Machine-learning estimates, not calculations

Compound; Method; Remark; Separation work [J m⁻²]
molybdenum dioxide (10-1) [P2_1/c] grown on SrSn2As2(0001) [R-3m]; estimated r2SCAN+rVV10; -; 0.42
PdCoO2(0001) [R-3m] grown on molybdenum dioxide (10-1) [P2_1/c]; estimated r2SCAN+rVV10; -; 2.67
Bi4Se3(0001) [R-3m] grown on titanium disulfide (0001) [P-3m1]; estimated r2SCAN+rVV10; this method failed a lab check: work of separation; 0.43
dicalcium aluminate (010) [Ima2] grown on cobalt chromite (110) [Fd-3m]; estimated r2SCAN+rVV10; -; 2.03